{"compound": "amorphous B₇₅H₁₆C₅N₄ (2.340 g/cc)", "method": "ML-r2SCAN+rVV10", "remark": "a learned potential made the glass", "Young's modulus (Y) [GPa]": 332}
{"compound": "amorphous (Nb₂O₅)₀.₃₆₃(P₂O₅)₀.₂₅(MgO)₀.₃₈₇", "method": "ML-r2SCAN+rVV10", "remark": "a learned potential made the glass", "Young's modulus (Y) [GPa]": 69}
{"compound": "amorphous Fe₃₄W₃B₆₃ (at.%)", "method": "ML-r2SCAN", "remark": "a learned potential made the glass; the modulus is about 15% above a fully relaxed glass's", "Young's modulus (Y) [GPa]": 246}
{"compound": "amorphous Zr₇₁Nb₁₁Si₇B₁₁ (at.%)", "method": "ML-r2SCAN", "remark": "a learned potential made the glass; the modulus is about 15% above a fully relaxed glass's", "Young's modulus (Y) [GPa]": 89}
{"compound": "amorphous Sb₄₉S₅₁ (at.%)", "method": "ML-r2SCAN+rVV10", "remark": "a learned potential made the glass", "Young's modulus (Y) [GPa]": 21.2}
{"compound": "amorphous (SiO₂)₀.₇₅(K₂O)₀.₂₀₆(P₂O₅)₀.₀₄₄", "method": "ML-r2SCAN+rVV10", "remark": "a learned potential made the glass", "Young's modulus (Y) [GPa]": 36.7}
{"compound": "amorphous Si79Y12Al9 oxide", "method": "ML-r2SCAN+rVV10", "remark": "a learned potential made the glass", "Young's modulus (Y) [GPa]": 71}
{"compound": "amorphous La53Nb47 oxide", "method": "ML-r2SCAN+rVV10", "remark": "a learned potential made the glass", "Young's modulus (Y) [GPa]": 77}
{"compound": "amorphous W₇₄Si₂₀H₆ (at.%, 1.971 g/cc)", "method": "ML-r2SCAN+rVV10", "remark": "a learned potential made the glass", "Young's modulus (Y) [GPa]": 214}
{"compound": "amorphous Ga49Sn29In22 oxide", "method": "ML-r2SCAN+rVV10", "remark": "a learned potential made the glass", "Young's modulus (Y) [GPa]": 122}
{"compound": "amorphous Sb₂₆S₇₄ (at.%)", "method": "ML-r2SCAN+rVV10", "remark": "a learned potential made the glass", "Young's modulus (Y) [GPa]": 16.9}
{"compound": "amorphous Zr₃₁Ga₂₆Se₄₃ (at.%)", "method": "ML-r2SCAN+rVV10", "remark": "a learned potential made the glass", "Young's modulus (Y) [GPa]": 65}